Properties predicted by machine learning for known or invented materials:

ML-r²SCAN+rVV10 run on In2Sc5Sr (Immm) finished: estimated energy band gap = 0.00 eV